# Values estimated by a neural network

BaMoO4(103) (space group I41/amd)
functional: ML-r2SCAN+rVV10
surface energy: 0.50 J/m²